These calculated values have been blurred a little, so none is exact.

The top of the highest hop in which the guest moves obtained with approximate r2SCAN for Cr migration by the vacancy mechanism in Rh (Fm-3m, fcc, on Rh's site, paired with a vacancy of Rh) is 1.15 eV.
The entry for zirconium replacing scandium neighboring an oxygen-site vacancy in C-type scandium(III) oxide records the approximate HSE06 binding energy (positive if they attract) (Zr_Sc(+1) + v_O(+1) → Zr_Sc–v_O(+2)) as -0.28 eV.
The top of the highest hop in which the guest moves for migration of the Cl(O)–V(O) pair in bixbyite scandium(III) oxide (Ia-3, triply positive), according to approximate HSE06, is 1.63 eV.
The free energy of segregation to grain boundaries for Al with Ca in solid solution (550 K), according to approximate r2SCAN, is about -0.94 eV.
The shift of the electron barrier obtained with approximate r2SCAN (VASP, relaxed) for substitutional P on Si site 1 (2 Ge and 2 Si neighbors) in layer 3 of the a-Ti0.50(Si,Ge)0.50/Si0.5Ge0.5 interface (sample 1) is -0.55 eV.
With the approximate HSE06 functional, the binding energy (positive if they attract) (between neutral defects) for gallium replacing magnesium neighboring titanium replacing magnesium in rock-salt magnesia works out to 0.44 eV.
Result for migration of the Ru(Au)–V(Au) pair in fcc gold (Fm-3m), approximate r2SCAN level, activation energy of diffusion: 1.53 eV.
With approximate r2SCAN (VASP, unrelaxed), the shift of the electron barrier for substitutional As on Si site 6 of plane 4, with 4 Si nearest neighbors, in wide sample 6 of an amorphous Ti0.50Si0.50 contact to Si is about -0.36 eV.
For reference, the approximate HSE06 binding energy (positive if they attract) (between neutral defects) for gallium replacing magnesium neighboring sodium replacing magnesium in MgO (magnesia) (Fm-3m) is about 5.94 eV.
If approximate r2SCAN is used for Zn substituting for Al or Ga at the Al0.25Ga0.75As/GaAs(001) interface (0.78·10¹⁴ at./cm²), the resulting segregation energy (from the interior of Al0.25Ga0.75As) is about -0.1 eV.
The approximate r2SCAN segregation energy (from the interior of Si0.5Ge0.5) for As substituting for Ge or Si at the Si0.5Ge0.5/Si(001) heterointerface (0.84·10¹⁴ at./cm²) (remark: the alloy is an ordered stand-in) is about -0.06 eV.
